Machine-learning estimates, not calculations

Formula & Functional & Remark & W_sep [J/m^2] \\
\hline
tetragonal InGaSb2 (001) [zincblende (100)] with an orthorhombic NiSi (111) overlayer & ML-predicted r2SCAN+rVV10 & this method failed a lab check: work of separation & 1.7 \\
rhombohedral RbPrSe2 (10-11) with a cubic LuPd (111) overlayer & ML-predicted r2SCAN+rVV10 & this method failed a lab check: work of separation & 1 \\
rhombohedral RbTbS2 (10-14) with an orthorhombic PtGe2 (110) overlayer & ML-predicted r2SCAN+rVV10 & this method failed a lab check: work of separation & 0.7 \\
TaN (10-11) (P-62m) with a tetragonal Zr3Si (100) overlayer & ML-predicted r2SCAN+rVV10 & - & 4.1 \\